Output of a DFT surrogate for materials that may not exist (not first-principles results).

| Formula | Symmetry | Functional | Electron Frohlich coupling |
|---|---|---|---|
| SrLaYO₄ | #96 | ML-r2SCAN | 2.5 |
| Cu₃MgNb₂O₉ | #164 | ML-r2SCAN | 3.1 |
| CsRbGdYF₈ | #2 | ML-r2SCAN | 21 |
| Ga₂S₃ | #9 | ML-r2SCAN | 0.8 |
| Sr₂Al₂GeO₇ | #4 | ML-r2SCAN | 2.3 |
| AuAl₅S₈ | #216 | ML-r2SCAN | 0.5 |
| CdGa₂TeO₆ | #100 | ML-r2SCAN | 3.0 |
| Ca₃Ce₂ThAs₆ | #12 | ML-r2SCAN+rVV10 and r2SCAN | 3.1 |
| UBi₂O₆ | #12 | ML-r2SCAN+rVV10 and r2SCAN | 9 |
| Ga₃Y₅O₁₂ | #187 | ML-r2SCAN | 1.8 |
| Ra(OH)Br | #47 | ML-r2SCAN | 3.0 |
| HgAlPS | #160 | ML-r2SCAN | 0.5 |
| Sr₂BeP₂ | #36 | ML-r2SCAN+rVV10 and r2SCAN | 1.1 |
| In₃(PO₄)₂ | #220 | ML-r2SCAN | 6 |
| Li3VO4 | Pmn21 | ML-r2SCAN | 8 |
| CuMg₃₀GaO₃₂ | #123 | ML-r2SCAN | 1.9 |
| SbSeH | #62 | ML-r2SCAN+rVV10 and r2SCAN | 1.2 |
| ZnBAs₄PO₁₁ | #2 | ML-r2SCAN | 3.4 |
| BeSiN2 | Pna21 | ML-r2SCAN | 0.9 |
| ordered Mg₀.₈₇₅Zn₀.₁₂₅Si₀.₅Ge₀.₅As₂ | #82 | ML-r2SCAN+rVV10 and r2SCAN | 0.16 |
| LuAl4Sb2RhO14 | P-3m1 | ML-r2SCAN | 4 |
| RaAlH₅ | #57 | ML-r2SCAN | 1.7 |
| MoSbSCl₉ | #14 | ML-r2SCAN+rVV10 and r2SCAN | 4 |
| Zn₂Si₅N₈ | #9 | ML-r2SCAN | 1.0 |